Calculated results with some random noise added

approximate HSE06 gives substitutional Cl on the C site and substitutional P on the Si site on neighbouring sites in 4H-SiC (remark: Cl_C–P_Si(+4) may not be converged) an energy released by the reaction Cl_C(+3) + P_Si(+1) → Cl_C–P_Si(+4) of -1.9 eV. approximate r2SCAN predicts that interstitial C atoms in the -2 charge state in HfO2 (monoclinic) has a migration barrier (within the (1 0 0) plane) of 1.74 eV. approximate HSE06 gives a complex of one Si atom in place of a host Zr atom and F on the O sublattice at nearest-neighbour separation in monoclinic ZrO2 a transition level below conduction band (+1/-1) of 0.53 eV. approximate HSE06 gives the H interstitial next to the Bi-on-Si substitution in diamond cubic Si in Fd-3m (remark: at or just beyond a band edge in HSE06) a thermodynamic charge transition level (+2/0) from the valence band of 0.26 eV. approximate HSE06 gives Sn on In's site next to interstitial H in bixbyite In2O3 a binding energy (positive if they attract) (between neutral defects) of -0.77 eV. approximate HSE06 predicts that the nearest-neighbour pair of one Ca atom in place of a host Ga atom and a single Mn atom replacing Ga in wurtzite GaN has a ε(0/-1) referenced to the valence band edge of 1.03 eV. approximate r2SCAN gives C atom at an interstitial site in charge state -2 in α-Al2O3 a migration barrier (in all three dimensions) of 2.06 eV. approximate HSE06 predicts that a single Be atom replacing Ga with Zr substituting for Ga as its nearest neighbour in beta-Ga2O3 in C2/m has a binding energy of the neutral pair of 3.6 eV.